# A fitted model's guesses for possibly hypothetical materials

rhombohedral Mn3MoS6 (R3), (11-23) slab
functional: ML-RPBE
ΔE_H (RPBE): 0.01 eV

Al0.4375In0.5625As/Mg0.6875Zn0.3125Te heterojunction on InP(001)
functional: ML-HSE06 + SOC
remark: this method failed a lab check
conduction band offset Ec(Zn0.3125Mg0.6875Te) − Ec(In0.5625Al0.4375As): 0.85 eV